Estimated by a model fitted to DFT

{"compound": "α-quartz SiO2", "system": "As substituting for O next to N replacing an O atom", "method": "ML-predicted HSE06", "remark": "shallow levels aren't counted", "location of ε(0/-1) above the valence band edge [eV]": 5.18}
{"compound": "wurtzite BeO", "system": "Y_Be substitutional defect directly beside substitutional Ge on the Be site", "method": "ML-estimated HSE06", "remark": "shallow levels aren't counted", "transition level above valence band (+1/-1) [eV]": 7.18}
{"compound": "4H-SiC", "space_group": "P63mc", "system": "F atom at an interstitial site beside Ni on the C site", "method": "ML-estimated HSE06", "remark": "shallow levels aren't counted", "+1/0 charge-state transition energy above the VBM [eV]": 1.28}
{"compound": "baddeleyite (ZrO2)", "system": "substitutional P on the Zr site next to one O atom in an interstitial position", "method": "surrogate HSE06", "remark": "shallow levels aren't counted", "ε(+3/+2) referenced to the valence band edge [eV]": 0.84}
{"compound": "zinc-blende ZnS", "system": "Cl occupying one S site adjacent to substitutional F on the S site", "method": "estimated HSE06", "remark": "shallow levels aren't counted", "+2/0 thermodynamic level (from VBM) [eV]": 2.24}
{"compound": "cubic In2O3", "system": "nearest-neighbour pair of the O-on-In substitution and W substituting for In", "method": "surrogate HSE06", "remark": "shallow levels aren't counted", "+4/+3 charge-state transition energy above the VBM [eV]": 1.13}
{"compound": "ZrSiO4", "space_group": "I41/amd", "system": "Ge_Si-V_Si complex", "method": "ML-estimated HSE06", "remark": "shallow levels aren't counted", "ε(+1/0) referenced to the valence band edge [eV]": 0.7}
{"compound": "diamond-cubic Ge", "system": "Cu at an interstitial site paired with an extra Li atom between lattice sites at nearest-neighbour distance", "method": "ML-estimated HSE06", "remark": "shallow levels aren't counted", "transition level above valence band (+2/0) [eV]": 0.64}
{"compound": "wurtzite ZnO", "space_group": "P63mc", "system": "nearest-neighbour pair of a single Mg atom replacing Zn and a single Ta atom replacing Zn", "method": "ML-HSE06", "remark": "shallow levels aren't counted", "ε(+2/+1) − E_V [eV]": 2.19}
{"compound": "α-Al2O3", "system": "Be on Al's site next to interstitial Cu", "method": "surrogate HSE06", "remark": "shallow levels aren't counted", "location of ε(+2/+1) above the valence band edge [eV]": 1.18}
{"compound": "C", "space_group": "Fd-3m", "system": "C_i interstitial paired with a Co_i interstitial", "method": "estimated HSE06", "remark": "shallow levels aren't counted", "location of ε(0/-1) above the valence band edge [eV]": 3.57}
{"compound": "monoclinic HfO2", "space_group": "P21/c", "system": "La on the Hf site paired with a missing Hf atom", "method": "ML-predicted HSE06", "remark": "shallow levels aren't counted", "transition level above valence band (-1/-3) [eV]": 2.14}